# Values estimated by a neural network for materials that may not exist

We ran ML-r²SCAN+rVV10 on cubic RbMg3AlTe5 [P213] and found that its compression modulus is 24.5 GPa. When trigonal Al6Cd6Te10Se5 [P-3] is calculated with ML-r²SCAN+rVV10, the compression modulus is 29.5 GPa.